# Neural-network predictions (not simulated directly)

Within ML-r2SCAN, the (Fe_Y + Y_Fe) defect complex in YFeGa5 (space group P4/mmm, tetragonal) (charge: 0) is found to have an energy to exchange two nearby atoms of 2.48 eV.
The (Mn_Ag + Ag_Mn) defect complex in AgMnO4 (space group P21/c, monoclinic) (charge: 0) was studied in ML-r2SCAN, where its energy to exchange two nearby atoms equals 2.24 eV.